Estimates, from a fitted model

Each compound, then its ML-estimated volume per atom V₀ [Å³]
Ir$_{2}$GaPr$_{2}$ = 21
CaNiPLiO5 = 10.6
C$_{12}$H$_{8}$Br$_{2}$ClN$_{4}$ = 12.7
K$_{4}$AlZnO$_{2}$Cl$_{5}$ = 24
CsSrSb = 44
Li$_{4}$BaP$_{10}$ = 19.9
Zn$_{4}$NaH$_{18}$SBrO$_{16}$ = 10.0
NaEuP2H2CO7 (space group P21/c) = 11.8
Fe$_{3}$H$_{24}$Co$_{6}$S$_{4}$O$_{6}$ = 9.1
VKP$_{2}$Se$_{7}$ = 26
Ag$_{7}$Mn$_{3}$Sc$_{3}$Si$_{5}$ = 16.5
CsTa(GeO3)3 = 16.1
PrH$_{2}$ClO$_{2}$ = 12.9
Na$_{6}$AgGe$_{6}$O$_{4}$Br = 20
BaPtP1.8As0.2O8 = 13.6
hexagonal Cu$_{9}$Mg$_{2}$La (space group P6$_{3}$/mmc, #194) = 15.0